junction between β-Al0.25In0.25Ga1.5O3 and β-Ga0.75Al1.25O3 grown on β-Al1.5In0.25Ga0.25O3(001) / an ML model of a dielectric-dependent hybrid with spin–orbit coupling (remark: this method failed a lab check) / conduction-band edge of β-Al1.25Ga0.75O3 above that of β-Al0.25In0.25Ga1.5O3: 1.2 eV
β-Al0.75Ga1.25O3/β-Al0.5In0.5GaO3 on β-Al1.25Sc0.5Lu0.25O3(−201) / an ML model of a dielectric-dependent hybrid with spin–orbit coupling (remark: this method failed a lab check) / conduction-band edge of β-Al0.5In0.5GaO3 above that of β-Al0.75Ga1.25O3: -0.6 eV